Q: What does an ML model of a dielectric-dependent hybrid with spin–orbit coupling give for the AgTaO$_3$–BaZrO$_3$ heterointerface, pseudomorphic on LaInO$_3$(001) (remark: this method failed a lab check)?
A: The conduction band offset (BaZrO$_3$ relative to AgTaO$_3$) is 1.32 eV.

Q: What does an ML model of the study of a defect (r²SCAN, against HSE06's band edges, with one trapped carrier's self-interaction removed) give for Al substituting for Sn (Al$_\text{Sn}$) in Sn$_2$MgO$_5$ [Cmcm] (remark: further charges may be stable)?
A: The energy of formation of the defect with the Fermi energy at the gap centre, in the growth limit that favours it is 1.65 eV.

Q: What does ML-HSE06 with spin–orbit coupling give for Al0.75Ga0.25As0.5P0.5/ZnS0.4375Te0.5625 on GaAs(110) (remark: this method failed a lab check)?
A: The conduction band offset (ZnS$_{0.4375}$Te$_{0.5625}$ relative to Al$_{0.75}$Ga$_{0.25}$As$_{0.5}$P$_{0.5}$) is 0.23 eV.

Task: estimate the ML-r²SCAN+rVV10 result for a-Te$_{49}$Se$_{30}$Ge$_{21}$ (remark: a learned potential made the glass).
Answer: per-atom formation energy -0.03 eV/atom

Task: estimate the ML-HSE06 with spin–orbit coupling result for In0.125Ga0.875As/Zn0.875Cd0.125S0.0625Se0.9375 on GaAs(001) (remark: this method failed a lab check).
Answer: conduction band offset (Zn$_{0.875}$Cd$_{0.125}$S$_{0.0625}$Se$_{0.9375}$ relative to In$_{0.125}$Ga$_{0.875}$As) 0.14 eV

Task: estimate the ML-DFT-r2SCAN result for a-Te$_{0.88}$Al$_{0.12}$O$_{1.61}$N$_{0.22}$ (remark: a learned potential made the glass).
Answer: ΔE$_{form}$ -1.51 eV/atom

Q: What does ML-r²SCAN+rVV10 give for Fm-3m LaN(100) on R3m NiS(11-20) (remark: this method failed a lab check)?
A: The W$_{sep}$ is 1.41 J/m².

Task: estimate the ML-DFT-r2SCAN result for Ac$_2$SrO$_4$ [I$\bar{4}$2d].
Answer: estimated band gap 4.08 eV

Q: What does ML-DFT-HSE06 give for C12H26Cl2N2O2 [P-1]?
A: The estimated band gap is 6.69 eV.

Task: estimate the ML-r²SCAN+rVV10 result for a film of In (101) on BaO-terminated BaTiO$_3$ (001) (cubic perovskite structure) (remark: this method failed a lab check).
Answer: W$_{sep}$ 0.57 J/m²

Task: estimate the ML-DFT-HSE06 result for a neutral O vacancy in LaAlO3 [Pnma] (O-rich).
Answer: defect formation enthalpy ΔH$_f$ 6.63 eV

Task: estimate the ML-r²SCAN with HSE06 band edges result for CrP2 on SiGe(110) (remark: this method failed a lab check).
Answer: n-type Schottky barrier 0.60 eV

Task: estimate the ML-r²SCAN with HSE06's shift result for a-Te$_{40}$As$_{30}$Ge$_{22}$Sb$_8$ (remark: a learned potential made the glass; this method failed a lab check).
Answer: estimated optical band gap (Tauc) 0.59 eV

Q: What does ML-HSE06 with spin–orbit coupling give for the Ge–ZnS$_{0.75}$Se$_{0.0625}$Te$_{0.1875}$ heterointerface, pseudomorphic on Ge(110) (remark: this method failed a lab check)?
A: The valence band offset (Ge relative to ZnS$_{0.75}$Se$_{0.0625}$Te$_{0.1875}$) is 1.42 eV.

Task: estimate the ML-DFT-r2SCAN result for Ti$_4$Sr$_2$O$_9$F$_2$ [R$\bar{3}$] (at 300 K).
Answer: lattice thermal conductivity κ$_l$ in the absence of isotopic disorder 2.71 W/mK

Q: What does ML-DFT-r2SCAN give for In$_4$PaN$_2$O$_2$ [C2/c]?
A: The electrical resistivity at 300 K is 35.4 uOhm cm.

Q: What does ML-DFT-r2SCAN give for Co$_3$HfSi$_2$ [C2/m]?
A: The plasma frequency is 1.89 eV.

Task: estimate the ML-r²SCAN+rVV10 result for a film of rhombohedral Ba$_3$As$_2$O$_8$ (01$\bar{1}$2) on cubic BaSnO$_3$ (100) (remark: this method failed a lab check).
Answer: W$_{sep}$ 1.18 J/m²

Q: What does ML-DFT-r2SCAN give for AuTa deposited on a-HfSiO$_4$ (remark: a learned potential made the glass; this method failed a lab check)?
A: The eWF is 4.47 eV.

Q: What does ML-r²SCAN with HSE06 band edges give for Sb substituting for S (Sb$_\text{S}$) in SnSrS$_3$ [Pnma] (remark: further charges may be stable)?
A: The (0/-) charge transition level above the VBM is 1.10 eV.

Task: estimate the ML-DFT-r2SCAN result for Fe$_3$La$_4$C$_5$ [C2/m].
Answer: formation enthalpy -0.17 eV/atom

Task: estimate the ML-DFT-HSE06 result for PtHSBr [R3m].
Answer: estimated band gap 2.21 eV

Q: What does ML-DFT-HSE06 give for Te$_{16}$H$_{14}$N$_2$O$_4$Se [P$\bar{1}$]?
A: The estimated band gap is 1.02 eV.

Task: estimate the ML-HSE06 with spin–orbit coupling result for Si0.96875Ge0.03125/Si0.5625Ge0.4375 on Ge0.9Sn0.1(001) (remark: this method failed a lab check).
Answer: conduction band offset (Si$_{0.5625}$Ge$_{0.4375}$ relative to Si$_{0.96875}$Ge$_{0.03125}$) 0.31 eV